Properties predicted by machine learning

Q: What does ML-r²SCAN give for the NbC/GaN (0001) metal-semiconductor junction?
A: The interfacial energy is -0.1 J/m2.

Q: What does ML-r²SCAN give for the ErGa2/AlGaN2 (000-1) metal-semiconductor junction?
A: The interfacial energy is 0.9 J/m2.

Q: What does ML-r²SCAN give for the NbCo2Ga/Si (110) metal-semiconductor junction, with interfacial Ga?
A: The interfacial energy is 1.1 J/m2.

Q: What does ML-r²SCAN give for ErAs on β-Ga2O3(100)?
A: The interfacial energy is -2.4 J/m2.

Task: estimate the ML-r²SCAN result for the ScNi/AlGaAs2 (110) metal-semiconductor junction.
Answer: interfacial energy -0.4 J/m2

Task: estimate the ML-r²SCAN result for the TaSi2/AlGaN2 (0001) metal-semiconductor junction.
Answer: interfacial energy 1.8 J/m2

Task: estimate the ML-r²SCAN result for the ErPt2/Si (110) metal-semiconductor junction.
Answer: interfacial energy 0.0 J/m2

Q: What does ML-r²SCAN give for the ErH2/N-terminated diamond (111) metal-semiconductor junction?
A: The interfacial energy is 3.7 J/m2.

Q: What does ML-r²SCAN give for the NiB/GaN (0001) metal-semiconductor junction?
A: The interfacial energy is 1.4 J/m2.

Task: estimate the ML-r²SCAN result for the Hf3Si2/GaN (000-1) metal-semiconductor junction.
Answer: interfacial energy 0.0 J/m2

Q: What does ML-r²SCAN give for IrSi on α-Ga2O3(0001)?
A: The interfacial energy is 0.7 J/m2.

Task: estimate the ML-r²SCAN result for the VB2/Ge (111) metal-semiconductor junction.
Answer: interfacial energy 1.7 J/m2

Q: What does ML-r²SCAN give for the MoSi2/AlGaN2 (0001) metal-semiconductor junction?
A: The interfacial energy is 2.2 J/m2.

Q: What does ML-r²SCAN give for the V2AlC/O-terminated diamond (110) metal-semiconductor junction?
A: The interfacial energy is -3.8 J/m2.

Task: estimate the ML-r²SCAN result for the MnSi/AlN (0001) metal-semiconductor junction.
Answer: interfacial energy 3.0 J/m2

Q: What does ML-r²SCAN give for the TiP/AlSb (110) metal-semiconductor junction?
A: The interfacial energy is 1.3 J/m2.